Machine-learning estimates for real and hypothetical materials

| Formula | Symmetry | Functional | Result |
|---|---|---|---|
| Al5Co2 | P63/mmc, #194 | ML-r2SCAN meta-GGA | predicted band gap 0.0 eV |
| hexagonal SnNi3 | - | ML-r2SCAN meta-GGA | ρ(300 K) 11 uOhm cm |
| Ir3Sr2O8(100) | C2/m, #12 | ML-r2SCAN meta-GGA | IP 1.8 eV |
| Pd2GaAl3Zr2Sr2 | C2/c, #15 | ML-r2SCAN meta-GGA | ρ(300 K) 91 uOhm cm |